Rough figures, taken from calculations and perturbed at random

crystal	symmetry	case	theory	remark	result
β-Ga2O3	-	single S atom replacing O directly beside S at a site normally held by O	approximate HSE06	-	ε(+2/0) measured down from the conduction band edge 2.34 eV
monoclinic ZrO2	-	N_O-H_i complex	approximate HSE06	-	thermodynamic +2/0 level above the valence band 1.81 eV
2H-MoS2	-	F_S-W_Mo complex	approximate HSE06	-	fixed-charge binding energy (q = +1) -0.09 eV
monoclinic HfO2	P21/c	La occupying one Hf site next to a single Sr atom replacing Hf	approximate HSE06	the host may rearrange around La_Hf–Sr_Hf(0); the host may rearrange around Sr_Hf(0)	energy released by the reaction La_Hf(0) + Sr_Hf(0) → La_Hf–Sr_Hf(0) 0.64 eV